Compound & Space group & Theory & Remark & Result \\
\hline
amorphous La52Hf28Ca20 oxide & - & ML-r2SCAN with HSE06's shift & a learned potential made the glass; this method failed a lab check & index of refraction (n) for 633 nm light 2.022 \\
Nb5Ga & P4/mmm & ML-r2SCAN meta-GGA & - & Debye temperature T$_D$ 307 K \\
Cs$_2$CuH$_5$ & #107 & ML-r2SCAN with spin–orbit coupling & - & spin-splitting energy ΔE (CB) 0.1 meV \\
Y$_{18}$InRu$_{15}$Pt$_6$ & #71 & ML-r2SCAN meta-GGA & - & worst-axis ρ$_{0λ}$ 21.1 ×10⁻¹⁶ Ω m² \\